A fitted model's guesses for materials that may not exist (not first-principles results).

formula  space group  functional  remark  result
rhombohedral NaScO₂(0001)/cubic LaTe(100) junction  -  ML-r2SCAN+rVV10  this method failed a lab check  work of separation 0.39 J/m²
monoclinic NbMnCa₂O₆  #11  ML-HSE06  -  electronic permittivity 4.74
monoclinic Sc₇As₄  #12  ML-r2SCAN  -  bulk modulus 84 GPa
tetragonal ScSnSr₂AsO₃  #129  ML-r2SCAN  -  plasma frequency 2.39 eV
1L MoSi₂N₄/RuAl(110) interface  -  ML-r2SCAN+rVV10 with HSE06 band edges  this method failed a lab check  electron barrier 0.62 eV
Ge(100) contacted by Sc₃FeC₄  -  ML-r2SCAN  -  interface energy 0.10 J/m²
tetragonal YSe₃I₅  #97  ML-r2SCAN+D4  -  shear modulus 5.2 GPa
cubic TlCl(100)/orthorhombic Bi₂GeO₅(100)  -  ML-r2SCAN+rVV10 with HSE06 band edges  -  valence offset (film less substrate) 2.10 eV
triclinic YbKSeSO₈  #2  ML-r2SCAN  -  hole mass 16.3 m_e
I4/mmm MoSi2(001) on F-43m InAs(100)  -  ML-r2SCAN+rVV10 with HSE06 band edges  this method failed a lab check  electron barrier -0.17 eV
trigonal ZnRa₂TeO₆  #164  ML-r2SCAN  -  energy of formation -2.08 eV/atom
rhombohedral CaVP₂O₈  #146  ML-r2SCAN+U  -  energy of formation -2.73 eV/atom